Calculated results with some random noise added

1. HfZrO4 (Pc), Hf vacancy paired with H at an interstitial site at nearest-neighbour distance, an ordered alloy: approximate HSE06 (remark: v_Hf–H_i(-5) may not be converged; v_Hf can rearrange into a lower defect) stabilization energy of the pair in v_Hf(-4) + H_i(-1) → v_Hf–H_i(-5) 0.39 eV